A fitted model's guesses for real and hypothetical materials (not calculations):

Formula & Symmetry & Case & Theory & Remark & Result \\
\hline
Ag₄CdSi₂S₇ & Cc & F-on-S substitution, in the growth that favours it most & ML-r2SCAN with HSE06 band edges & further charges may be stable & E_form (EF at midgap) 1.01 eV \\
MgInTiS4 & Cm & interstitial B & an ML model of the study of a defect (r2SCAN, against HSE06's band edges) & further charges may be stable & ΔHf of the defect at EF = E_VBM + Eg/2 in its most favorable growth limit 1.22 eV \\
K₅BiMo₄O₁₆ & C2/c & missing Bi atom, in the growth that favours it most & ML-r2SCAN with HSE06 band edges & further charges may be stable & E_form (EF at midgap) 2.61 eV \\
MgMoO₄ & P2/c & Cr-on-Mg substitution, in the growth that favours it most & ML-r2SCAN with HSE06 band edges & further charges may be stable & E_form (EF at midgap) -1.12 eV \\
Hf3SiO8 & P-43m & interstitial O, in the growth that favours it most & ML-r2SCAN with HSE06 band edges & further charges may be stable & E_form (EF at midgap) 2.66 eV \\
Ga₂S₃ & Cmc2₁ & N-on-S substitution & an ML model of the study of a defect (r2SCAN+rVV10, against HSE06's band edges) & further charges may be stable & ΔHf of the defect at EF = E_VBM + Eg/2 in its most favorable growth limit 1.36 eV \\
InGa₂Te₃ & C2/m & N-on-Te substitution, in the growth that favours it most & ML-r2SCAN+rVV10 with HSE06 band edges & further charges may be stable & E_form (EF at midgap) 2.05 eV \\
Bi₂GeSe₄ & R-3m & missing Bi atom, in the growth that favours it most & ML-r2SCAN+rVV10 with HSE06 band edges & further charges may be stable & E_form (EF at midgap) 0.40 eV \\
LiAlS₂ & I-42d & Cl-on-S substitution, in the growth that favours it most & ML-r2SCAN with HSE06 band edges & further charges may be stable & E_form (EF at midgap) 0.48 eV \\
Ba₄MgSi₂N₆ & Fddd & K-on-Ba substitution, in the growth that favours it most & ML-r2SCAN with HSE06 band edges & further charges may be stable & E_form (EF at midgap) 0.90 eV \\
ordered Ge₀.₂₅Si₀.₇₅ & P-4m2 & As-on-Ge substitution, in the growth that favours it most & ML-r2SCAN with HSE06 band edges & further charges may be stable & E_form (EF at midgap) 0.30 eV \\
RbTaO₃ & C2/m & Sb-on-Ta substitution, in the growth that favours it most & ML-r2SCAN with HSE06 band edges & further charges may be stable & E_form (EF at midgap) 0.15 eV \\
CaAs₂Se₄ & P4₁2₁2 & missing Se atom, in the growth that favours it most & ML-r2SCAN+rVV10 with HSE06 band edges & further charges may be stable & E_form (EF at midgap) 1.40 eV \\
ordered Ca₃SbAs₀.₅P₀.₅ & P2₁/c & C-on-Sb substitution, in the growth that favours it most & ML-r2SCAN+rVV10 with HSE06 band edges & further charges may be stable & E_form (EF at midgap) 3.85 eV \\
B & Pnnm & H interstitial, in the growth that favours it most & ML-r2SCAN with HSE06 band edges & further charges may be stable & E_form (EF at midgap) 1.78 eV \\
AlSiP₃ & Pnma & O-on-P substitution, in the growth that favours it most & ML-r2SCAN with HSE06 band edges & further charges may be stable & E_form (EF at midgap) 2.17 eV \\
YLuMgTiO₆ & I-42d & Mg antisite on the Y site, in the growth that favours it most & ML-r2SCAN with HSE06 band edges & further charges may be stable & E_form (EF at midgap) 0.53 eV \\
B₂O₃ & Cmc2₁ & Ge-on-B substitution, in the growth that favours it most & ML-r2SCAN with HSE06 band edges & further charges may be stable & E_form (EF at midgap) 3.29 eV \\
AlMo₃Pb₃O₁₃ & I4/m & Mo antisite on the Pb site, in the growth that favours it most & ML-r2SCAN with HSE06 band edges & further charges may be stable & E_form (EF at midgap) 1.75 eV \\
Li2ScAsSe4 & P2/m & Li vacancy, in the growth that favours it most & ML-r2SCAN with HSE06 band edges & further charges may be stable & E_form (EF at midgap) -0.38 eV \\
MnZnSe₂ & P-4m2 & In-on-Mn substitution, in the growth that favours it most & ML-r2SCAN+rVV10 with HSE06 band edges & further charges may be stable & E_form (EF at midgap) 0.37 eV \\
YAl₃N₄ & Cm & Zr-on-Y substitution, in the growth that favours it most & ML-r2SCAN with HSE06 band edges & further charges may be stable & E_form (EF at midgap) -1.26 eV \\
CuBSe2 & Pna21 & Br on Se's site, in the growth that favours it most & ML-r2SCAN with HSE06 band edges & further charges may be stable & E_form (EF at midgap) 2.46 eV \\
BiScO₃ & Ibca & Zr-on-Sc substitution, in the growth that favours it most & ML-r2SCAN with HSE06 band edges & further charges may be stable & E_form (EF at midgap) -0.11 eV \\